ML estimates for materials that may not exist (not simulated directly)

Q: What does ML-r²SCAN give for a neutral Mn monovacancy in MnCo4Sn5 (space group P4/m, #83) (Mn-rich)?
A: The formation enthalpy is 0.19 eV.

Task: estimate the ML-r²SCAN result for a neutral In monovacancy in Sc6CoIn2 (space group I41/acd, #142) (In-rich).
Answer: formation enthalpy 2.57 eV

Q: What does ML-r²SCAN+rVV10 give for a neutral Ga vacancy in Al3GaSb4 (space group P-43m) (Ga-rich)?
A: The formation enthalpy is 2.82 eV.

Task: estimate the ML-r²SCAN result for a neutral Cu monovacancy in stannite-type Cu2FeGeS4 (Cu-rich).
Answer: formation enthalpy 0.63 eV

Q: What does ML-r²SCAN+rVV10 give for a neutral Cu monovacancy in K3CuP2S7 (space group P21/c, #14) (Cu-rich)?
A: The formation enthalpy is 1.13 eV.

Q: What does ML-r²SCAN give for a neutral N monovacancy in Cr2TiCN2 (space group P-3m1, #164) (N-rich)?
A: The formation enthalpy is 1.82 eV.

Task: estimate the ML-r²SCAN+rVV10 result for a neutral Te monovacancy in TlCr2Te4 (space group C2/m, #12) (Te-rich).
Answer: formation enthalpy 1.56 eV

Task: estimate the ML-r²SCAN+U result for a neutral O vacancy in FeAlGe2O7 (space group P-1) (O-rich).
Answer: formation enthalpy 4.08 eV